Predictions of a model fitted to DFT for known or invented materials (not calculations):

1. BAsO4 [I-4, tetragonal]: ML-r2SCANh static relative permittivity 5.32
2. BaLaZnVO6 [P1, triclinic]: ML-r2SCAN static relative permittivity 36.4
3. Ca4Zr4TiGe7O28 [P1, triclinic]: ML-r2SCAN static relative permittivity 15.9
4. Cu2HfS3 [P31c, trigonal]: ML-r2SCAN and r2SCAN+rVV10 static relative permittivity 16.1
5. Ho2AcScS6 [P21/c, monoclinic]: ML-r2SCAN static relative permittivity 20.6
6. Cu2TiAlO4 [P-3m1, trigonal]: ML-r2SCAN static relative permittivity 14.1
7. CsC4O3Cl2H4I [P-1, triclinic]: ML-r2SCAN static relative permittivity 5.04
8. Sr2ScTaC2O10 [P-1, triclinic]: ML-HSE06 static relative permittivity 13.0
9. IS2 [P21/c, monoclinic]: ML-r2SCAN and r2SCAN+rVV10 static relative permittivity 7.8
10. Ba6CaLa2S3O19 [I-4]: ML-r2SCAN static relative permittivity 19.1
11. Sn3O2(SeO3) [Cmc21]: ML-r2SCAN and r2SCAN+rVV10 static relative permittivity 12.6
12. Fr2Pb(NO3)2Br2 [I41/amd, tetragonal]: ML-r2SCAN static relative permittivity 14.9
13. Ho4N2Se3 [C2/c]: ML-r2SCAN and r2SCAN+rVV10 static relative permittivity 16.4
14. Zn2Sn2AsP3 [C2]: ML-r2SCAN static relative permittivity 13.4
15. La9GaB2P6S9 [Pnma, orthorhombic]: ML-r2SCAN static relative permittivity 20.1
16. Sc2PoSb2Se8 [P21, monoclinic]: ML-r2SCAN and r2SCAN+rVV10 static relative permittivity 27.4
17. SrCaAl4O8 [Cccm, orthorhombic]: ML-r2SCAN and r2SCAN+rVV10 static relative permittivity 9.3
18. Dy2Te5O13 [P-1, triclinic]: ML-r2SCAN+U, with HSE06's ε∞ static relative permittivity 19.3
19. Ba3MoO5 [I4/mcm, tetragonal]: ML-r2SCAN and HSE06 static relative permittivity 26.8
20. Zn2Ru3O8 [C2/m]: ML-r2SCAN and HSE06 static relative permittivity 14.7
21. LiY2CuSe4 [Pmc21, orthorhombic]: ML-r2SCAN static relative permittivity 13.8
22. Ca2VB3O9 [C2/c]: ML-r2SCAN and HSE06 static relative permittivity 10.1
23. YTi2O5 [Cc, monoclinic]: ML-r2SCAN+U, with HSE06's ε∞ static relative permittivity 23.9
24. BaTa2TiNb2O13 [P21/c, monoclinic]: ML-r2SCAN+U and HSE06 static relative permittivity 40.6